Learned estimates of DFT results for materials that may not exist (not calculations).

[ML-r2SCAN meta-GGA] B2Be3O6 (R-3c, no. 167): electron band mass = 0.68 mₑ
[ML-r2SCAN+rVV10] Br6CdGeRb2 (Aem2, no. 39): electron band mass = 0.42 mₑ
[ML-r2SCAN meta-GGA] F6PtSr (C2/m, no. 12): electron band mass = 2.76 mₑ
[ML-r2SCAN+U] BaO4SiZn (Cm, no. 8): electron band mass = 0.45 mₑ
[ML-r2SCAN meta-GGA] Co7CrO16Sn4 (Fd-3m, no. 227): electron band mass = 0.42 mₑ
[ML-r2SCAN meta-GGA] O88SnSr7Ta32 (P312, no. 149): electron band mass = 4.1 mₑ
[ML-r2SCAN+rVV10] Cd2Cs3I7 (Imm2, no. 44): electron band mass = 0.37 mₑ
[ML-r2SCAN+U] Cs2F6LiMo (Fm-3m, no. 225): electron band mass = 7.7 mₑ
[ML-r2SCAN+rVV10] Ag3Fr3Sb2 (R-3m, no. 166): electron band mass = 0.32 mₑ
[ML-r2SCAN meta-GGA] BaO12Tl4U3 (Im-3m, no. 229): electron band mass = 16.6 mₑ
[ML-r2SCAN+rVV10] Ca4BiSbAt2 (P2/m): electron band mass = 0.41 mₑ
[ML-HSE06 with spin-orbit coupling where it matters, over all directions] As2S9 (I213): electron band mass = 2.11 mₑ
[ML-r2SCAN+U+rVV10] Br3CrTl (C2/c, no. 15): electron band mass = 2.19 mₑ
[ML-r2SCAN meta-GGA] B2BaO6Sn (Pmm2, no. 25): electron band mass = 0.59 mₑ
[ML-r2SCAN+rVV10] Cs5K15O4Sb4 (Immm, no. 71): electron band mass = 0.273 mₑ
[ML-r2SCAN meta-GGA] O7Sr2Ta2 (Cmcm, no. 63): electron band mass = 0.90 mₑ